ML estimates for real and hypothetical materials

We ran ML-hybrid DFT (HSE06) on the (110) surface of NaFe(SO4)2 [C2/m] (from the bulk band edges) and found that its valence band maximum below the vacuum level is 10.06 eV.

We ran ML-r²SCAN+rVV10 on the (20-1) facet of ZrS3 [P2_1/m] (from the bulk band edges) and found that its valence band maximum below the vacuum level is 6.16 eV.

We ran ML-hybrid DFT (HSE06) on the (10-1) facet of Bi2SO5 [P1] (from the bulk band edges) and found that its valence band maximum below the vacuum level is 6.13 eV.

We ran ML-hybrid DFT (HSE06) on the (10-1) facet of Pb2CoWO6 [P2_1/c] (from the bulk band edges) and found that its valence band maximum below the vacuum level is 6.20 eV.

When the (100) facet of Mg2VCr4In3S14 [P2_1/c] (from the bulk band edges) is calculated with ML-DFT (r2SCAN), the valence band maximum below the vacuum level is 5.59 eV.

We ran ML-hybrid DFT (HSE06) on the (112) facet of BaGa2Te4 [P4/nbm] (from the bulk band edges) and found that its valence band maximum below the vacuum level is 5.47 eV.

When the (100) facet of SrTi6O13 [P-1] (from the bulk band edges) is calculated with ML-DFT (r2SCAN), the valence band maximum below the vacuum level is 7.39 eV.

We ran ML-r²SCAN+rVV10 on the (100) surface of B2Te3 [P21/c] (from the bulk band edges) and found that its valence band maximum below the vacuum level is 4.96 eV.

We ran ML-DFT (r2SCAN) on the (100) facet of NaF [Fm-3m] (from the bulk band edges) and found that its valence band maximum below the vacuum level is 7.34 eV.

When the (100) facet of SrMnAs2O7 [P-1] (from the bulk band edges) is calculated with ML-r²SCAN+U, the valence band maximum below the vacuum level is 6.25 eV.

When the (10-1) surface of In2SnO5 [Cc] (from the bulk band edges) is calculated with ML-hybrid DFT (HSE06), the valence band maximum below the vacuum level is 7.80 eV.

We ran ML-hybrid DFT (HSE06) on the (001) facet of RbGdMnSe3 [Cmcm] (from the bulk band edges) and found that its valence band maximum below the vacuum level is 5.61 eV.

We ran ML-hybrid DFT (HSE06) on the (123) facet of LiMnO2 [I4_1/a] (from the bulk band edges) and found that its valence band maximum below the vacuum level is 5.92 eV.

We ran ML-DFT (r2SCAN) on the (111) facet of wurtzite-stannite Cu2ZnSnS4 (from the bulk band edges) and found that its valence band maximum below the vacuum level is 5.19 eV.

When the (100) facet of Gd2ZnO4 [C2/m] (from the bulk band edges) is calculated with ML-hybrid DFT (HSE06), the valence band maximum below the vacuum level is 7.05 eV.